These calculated values have been blurred a little, so none is exact

crystal & symmetry & case & theory & remark & result \\
\hline
InGaZnO4 & P2/m & Mg_Zn-Ga_Zn, ordered arrangement of the alloy atoms & approximate HSE06 & - & pair binding energy (energy cost of separating the pair) for n-type limit, E_F = E_c -0.2 eV \\
diamond cubic Si & - & O_i-P_Si & approximate HSE06 & - & pair binding energy (energy cost of separating the pair) for n-type limit, E_F = E_c 0.23 eV \\
alpha-quartz SiO2 & P3221 & Zr_Si-As_Si & approximate HSE06 & - & pair binding energy (energy cost of separating the pair) for E_F = E_v + E_g/2 0.4 eV \\
HfO2 & Pca21 & Sr on Hf's site next to interstitial H & approximate HSE06 & - & pair binding energy (energy cost of separating the pair) for neutral pair from neutral constituents 4.55 eV \\
cubic GaAs & - & Zn_Ga-Se_As & approximate HSE06 & - & pair binding energy (energy cost of separating the pair) for Se_As⁺ + Zn_Ga⁻ → (Se_As–Zn_Ga)⁰ 0.66 eV \\
α-Al2O3 & - & Hf_Al-Hf_Al & approximate HSE06 & some electrons of Hf_Al–Hf_Al(-3) may be the host's own; some electrons of Hf_Al(-2) may be the host's own & pair binding energy (energy cost of separating the pair) for Hf_Al²⁻ + Hf_Al⁻ → (Hf_Al–Hf_Al)³⁻ 1.65 eV \\
4H-SiC & P63mc & interstitial O next to interstitial O & approximate HSE06 & - & pair binding energy (energy cost of separating the pair) for E_F = E_v + E_g/2 1.04 eV \\
wurtzite AlN & P63mc & Si on Al's site next to interstitial N & approximate HSE06 & the host may rearrange around Si_Al–N_i(-2) & pair binding energy (energy cost of separating the pair) for Si_Al⁺ + N_i³⁻ → (Si_Al–N_i)²⁻ 1.74 eV \\
hexagonal La2O3 & - & H_i-N_O & approximate HSE06 & N_O–H_i(+5) may not be converged; N_O(+4) may not be converged & pair binding energy (energy cost of separating the pair) for N_O⁴⁺ + H_i⁺ → (N_O–H_i)⁵⁺ -0.59 eV \\
2H-WS2 & - & H_i-Re_W & approximate HSE06 & the donor level of Re_W is probably too deep & pair binding energy (energy cost of separating the pair) for Re_W⁺ + H_i⁺ → (Re_W–H_i)²⁺ -0.84 eV \\
rutile GeO2 & P42/mnm & H_i-Vac_O & approximate HSE06 & - & pair binding energy (energy cost of separating the pair) for p-type limit, E_F = E_v -0.33 eV \\
HfZrO4 & Pc & Y_Hf-Ga_Hf, ordered arrangement of the alloy atoms & approximate HSE06 & the host may rearrange around Ga_Hf–Y_Hf(+2); the host may rearrange around Ga_Hf(+1); the host may rearrange around Y_Hf(+1) & pair binding energy (energy cost of separating the pair) for Fermi level at the host's own trapped hole's level 1.03 eV \\
zircon-type HfSiO4 & - & P_Si-La_Hf & approximate HSE06 & - & pair binding energy (energy cost of separating the pair) for La_Hf⁻ + P_Si⁺ → (La_Hf–P_Si)⁰ 0.56 eV \\
monoclinic ZrO2 & P21/c & Si on Zr's site next to Sr on Zr's site & approximate HSE06 & the host may rearrange around Si_Zr–Sr_Zr(0); the host may rearrange around Sr_Zr(0) & pair binding energy (energy cost of separating the pair) for Si_Zr⁰ + Sr_Zr⁰ → (Si_Zr–Sr_Zr)⁰ 1.51 eV \\
B4 ZnO & - & Si_Zn-N_O & approximate HSE06 & - & pair binding energy (energy cost of separating the pair) for neutral pair from neutral constituents 2.69 eV \\
beta-Si3N4 & - & Mg_Si-C_Si & approximate HSE06 & - & pair binding energy (energy cost of separating the pair) for C_Si⁰ + Mg_Si²⁻ → (C_Si–Mg_Si)²⁻ 0.49 eV \\